Estimates, from a fitted model

# ML-estimated volume per atom [Å³ per atom]; ML-estimated highest phonon frequency [cm^-1]; ML-estimated Young's modulus [GPa]
LiCo2Si4O10F4: 12.15 1133 90
Ir1 K6 La2 O20 Te4: 15.38 798 90
Co1 Gd1 Si5: 16.13 446 180
Na3RbTe2: 34.3 160 24
H₅CuC₂SBrN₆: 11.72 3640 25
Cr3 Cs2 F6 I2: 22.2 471 33
Ca1 Ni1 O21 P7 Sc1: 12.77 1301 90
Ba1 F2 Lu6 O24 Si3 Y6: 13.15 929 180